Values estimated by a neural network for possibly hypothetical materials (not first-principles results).

a NbSe2 contact to 1L-WSSe (Se side down) was studied in ML-r2SCAN+rVV10 with HSE06 band edges (remark: this method failed a lab check), where its Schottky barrier to the conduction band equals 1.97 eV. largely disordered AgPb on an a-Al2O3 substrate was studied in ML-r2SCAN (remark: a learned potential made the glass), where its unrelaxed work of separation equals 0.35 J/m2. Within ML-r2SCAN, the (0001) surface of Ba4Rh9O27 (P-3m1) is found to have an electron work function of 4.49 eV. Cu (001) on rutile-structured TiO2 (110) was studied in ML-r2SCAN+rVV10 (remark: this method failed a lab check), where its work of separation W_sep equals 1.36 J/m2. Within ML-r2SCAN+rVV10 with HSE06 band edges, a Ru (0001) contact to 1L-SnS (remark: this method failed a lab check) is found to have a Schottky barrier to the conduction band of 0.82 eV. Within ML-HSE06, Sc5Bi4Se (I4/m) is found to have an estimated energy gap of 0.00 eV. A neutral vacant O site in LiIrTeO6 (P-31c, #163) (oxygen chemical potential at its upper limit) was studied in ML-r2SCAN, where its E_form equals 2.05 eV. Within an ML model of a learned potential, amorphous Ge40Sb11As8Se41 is found to have a density of 4.84 g cm⁻³. C7H7IO3 (P21/c) was studied in ML-r2SCAN+rVV10, averaged at 300 K, where its average effective mass of holes equals 5.4 m0. RuAl (110) on Sc2Si2O7 (110) was studied in ML-r2SCAN+rVV10 with HSE06 band edges, where its Schottky barrier to the conduction band equals 1.99 eV. amorphous Si82Ti12B6 oxynitride with 60% N was studied in ML-r2SCAN+rVV10 (remark: a learned potential made the glass), where its E-modulus equals 166 GPa. largely disordered BeRh on an a-ZrO2 substrate, interfacial oxygen 2 nm⁻² was studied in ML-r2SCAN (remark: a learned potential made the glass), where its unrelaxed work of separation equals 3.63 J/m2. Within ML-r2SCAN+rVV10, Y8In6SeS5 (R-3) is found to have a formation energy per atom of -1.49 eV atom⁻¹. a-Li10Si32C7H51 (2.195 g/cm3) was studied in ML-r2SCAN+rVV10 (remark: a learned potential made the glass), where its formation energy equals 0.06 eV atom⁻¹. Au3W on an a-HfSiO4 substrate, interfacial oxygen 4.5 nm⁻² was studied in ML-r2SCAN (remark: a learned potential made the glass; this method failed a lab check), where its Φ_m,eff equals 5.67 eV. MgCN2 (Pnnm, #58) was studied in ML-HSEsol, where its static dielectric constant equals 7.5. Within ML-r2SCAN, a neutral vacant Se site in BiThSe2 (P21/c, #14) (selenium chemical potential at its upper limit) is found to have an E_form of 3.16 eV. Within ML-r2SCAN, MnZn10In9Au6 (P63mc, #186) is found to have a bulk modulus B of 80 GPa. Within ML-r2SCAN+U, CuNiRbO4 (Imma) (at 300 K) is found to have an isotopically pure κ_ph of 8.0 W m⁻¹ K⁻¹. Ca3WO6 (001) on top of Pb2ZrTiO6 (110) [perovskite (100)] was studied in ML-r2SCAN+rVV10 (remark: this method failed a lab check), where its work of separation W_sep equals 2.57 J/m2. Within ML-r2SCAN, CuIrSiS4 (Imma, #74) (at a temperature of 300 K) is found to have an isotopically pure κ_ph of 16.3 W m⁻¹ K⁻¹. CuGd5S8 (F-43m, #216) was studied in ML-r2SCAN (remark: without LO-TO splitting), where its highest Γ-point phonon frequency equals 327 cm⁻¹. Within ML-r2SCAN+rVV10, bilayer Zr5As2Se4 (remark: this method failed a lab check) is found to have an ideal work of separation of 0.382 J/m2. Within ML-r2SCAN, Rb2SrPa2O7 (I4/mmm) is found to have a hole effective mass m_h* of 1.92 m0. Within ML-r2SCAN+U and HSE06, VFeCoSb3O12 (P21/m, #11) is found to have a static dielectric constant of 14.4. K0.5Na0.5SbO3/SrHf0.75Ti0.25O3 on PbSnO3(001) was studied in an ML model of a dielectric-dependent hybrid with spin–orbit coupling (remark: this method failed a lab check), where its valence-band edge of the first layer above that of the second layer equals -0.13 eV. Within ML-r2SCAN+rVV10, SbH30C34Se2N (Cmmm, #65) is found to have a formation energy per atom of 0.02 eV atom⁻¹. Within ML-r2SCAN with HSE06 band edges, Ga2AsP (001) covered by VNi2 (remark: this method failed a lab check) is found to have a Schottky barrier to the conduction band of 1.07 eV. Within ML-HSE06, Ba5Ru2O9Cl2 (P63/mmc, #194) is found to have an estimated energy gap of 2.88 eV. NaMn(CO3)2 (Pnma, #62) was studied in ML-r2SCAN+U, where its estimated energy gap equals 1.22 eV. Within ML-r2SCAN, Er2Fe5Si2C2Br (R32, #155) is found to have a plasma frequency ω_p of 1.39 eV. Cr6BC3 (Amm2, #38) was studied in ML-PBEsol, where its electrical resistivity at 300 K equals 82 μΩ cm.